Estimated by a model fitted to DFT

According to surrogate HSE06, one Se atom in place of a host O atom and one Ta atom in place of a host Hf atom on neighbouring sites in monoclinic HfO2 (space group P21/c) has a pair binding energy at total charge +1 of 0.22 eV. According to surrogate HSE06, F at an O site next to Sr at an Al site in alpha-Al2O3 (space group R-3c) has a binding energy of the complex formed via F_O(+1) + Sr_Al(0) → F_O–Sr_Al(+1) of 0.75 eV. At the ML-predicted HSE06 level, N on the B sublattice directly beside a single N vacancy in hexagonal BN shows a charge-conserving binding energy for N_B(0) + v_N(+1) → N_B–v_N(+1) of 2.3 eV. According to ML-estimated HSE06, the Y_Si-V_Si complex in hafnon, HfSiO4 has a binding energy (positive if they attract) (between neutral defects) of 1.79 eV. According to ML-HSE06, a F atom occupying a N site next to a Ga_i interstitial in wurtzite GaN has a binding energy associated with F_N(+2) + Ga_i(+3) → F_N–Ga_i(+5) of -2.47 eV. According to surrogate HSE06, interstitial Sb diffusion in Sc2O3 (space group Ia-3) (bixbyite, charge +3) has a migration barrier of 1.84 eV. At the estimated HSE06 level, a complex of Ag replacing a Si atom and a missing C atom in 4H-SiC (remark: shallow levels aren't counted) shows a transition level above valence band (+1/0) of 0.75 eV. According to estimated HSE06, a manganese interstitial beside substitutional sulfur on the silicon sublattice in silicon (remark: shallow levels aren't counted) has a +1/0 ionization level above the VBM of 1.03 eV. At the ML-predicted HSE06 level, N substituting for F as a nearest neighbour of a single Ga atom replacing Ca in fluorite CaF2 shows a pair binding energy (Ga_Ca(+1) + N_F(0) → Ga_Ca–N_F(+1)) of 1.21 eV. According to surrogate HSE06, substitutional Fe on the Ga sublattice paired with a Sn_Ga substitution in InGaZnO4 (space group P2/m) (an ordered alloy) (remark: shallow levels aren't counted) has a +2/+1 thermodynamic level below the CBM of 2.95 eV. At the estimated HSE06 level, Sb in place of one Si atom beside Ag replacing a Si atom in alpha-quartz SiO2 (space group P3221) (remark: shallow levels aren't counted) shows a E(0/-1) − E_VBM of 2.6 eV. According to surrogate HSE06, Ca on Mo's site next to interstitial Mn in bulk 2H-MoS2 (remark: shallow levels aren't counted) has a +1/0 level, VBM-referenced of 0.14 eV. According to ML-HSE06, C on P's site next to interstitial Ni in zinc-blende GaP (space group F-43m) has a binding energy evaluated at the conduction band's bottom of 0.29 eV. At the estimated HSE06 level, a complex of B replacing a Ga atom and a C_O substitution in β-Ga2O3 (remark: shallow levels aren't counted) shows a transition level above valence band (+2/0) of 2.78 eV. At the ML-HSE06 level, the nearest-neighbour pair of Ti occupying one Zn site and substitutional Mg on the Zn site in wurtzite ZnO (space group P63mc) (remark: shallow levels aren't counted) shows an energy of the +2/+1 transition below the conduction band bottom of 0.22 eV. According to ML-HSE06, Sc on Al's site next to Y on Al's site in wurtzite AlN (space group P63mc) (remark: shallow levels aren't counted) has an energy of the 0/-1 transition above the valence band top of 5.48 eV. According to ML-estimated HSE06, a vacancy on the W site beside a Sr atom occupying a W site in bulk 2H-WS2 has a fixed-charge binding energy for Sr_W(0) + v_W(-1) → Sr_W–v_W(-1) of 2.58 eV. At the ML-HSE06 level, the 1NN complex of Zn occupying one In site with one As atom in place of a host In atom in zinc-blende InP (remark: shallow levels aren't counted) shows a 0/-1 level relative to the VBM of 1.18 eV. At the surrogate HSE06 level, diffusing F interstitials [+1] in cuprite Cu2O shows a diffusion barrier of 1.4 eV. According to estimated HSE06, a nearest-neighbor pair of S on the O site and a F atom occupying an O site in cubic In2O3 has a binding energy of the +3 complex of -0.45 eV. According to surrogate HSE06, Sr on the W site paired with a F interstitial in 2H-WSe2 (remark: shallow levels aren't counted) has a +1/0 thermodynamic level below the CBM of 1.45 eV. According to estimated HSE06, Be substituting for Ge and interstitial H side by side in rutile GeO2 has a stabilization energy of the pair in Be_Ge(0) + H_i(+1) → Be_Ge–H_i(+1) of 0.89 eV. According to ML-estimated HSE06, Cu at an interstitial site and a single C atom replacing O side by side in Hf0.5Zr0.5O2 in hafnia's polar orthorhombic form, with Hf and Zr in alternate (001) planes (remark: shallow levels aren't counted) has a +7/+5 level below the conduction band minimum of 3.26 eV. At the ML-estimated HSE06 level, Br on the O site next to a Mg atom occupying a Be site in wurtzite BeO shows a binding energy (positive if they attract) (Br_O(-1) + Mg_Be(-2) → Br_O–Mg_Be(-3)) of 0.75 eV. At the ML-estimated HSE06 level, Sn on the Zr site next to an extra, interstitial F atom in zircon, ZrSiO4 (remark: shallow levels aren't counted) shows a thermodynamic charge transition level (-1/-3) from the valence band of 5.21 eV. At the estimated HSE06 level, the N vacancy directly beside a single Ta atom replacing Si in beta-Si3N4 (space group P63/m) shows a binding energy (attraction positive) for Ta_Si(0) + v_N(-1) → Ta_Si–v_N(-1) of 3.29 eV. At the ML-predicted HSE06 level, Sr at a site normally held by C and one Mn atom in an interstitial position side by side in cubic diamond (C) shows a binding energy (positive if they attract) (between neutral defects) of 6.18 eV. According to ML-estimated HSE06, the Sc_Ga substitutional defect in the first coordination shell of Fe on the Ga sublattice in zinc-blende GaAs (remark: shallow levels aren't counted) has a transition level above valence band (0/-1) of 0.5 eV.